monoclinic Bi₄TeSe₅ (C2/m) by ML-r²SCAN+rVV10 -> hole effective mass 0.4 m0
monoclinic CaAcAl₃O₇ (P2₁) by ML-r²SCAN -> hole effective mass 6 m0
monoclinic Cd(HTeO₄)₂ (P2₁/c) by ML-r²SCAN+rVV10 -> hole effective mass 6 m0
K2Na2ThS4 (C2/m) by ML-r²SCAN+rVV10 -> hole effective mass 2.6 m0